Compound	Method	Remark	Unrelaxed work of adhesion [J/m²]
Cd–a-Al2O3 interface	ML-r2SCAN	a learned potential made the glass	0.4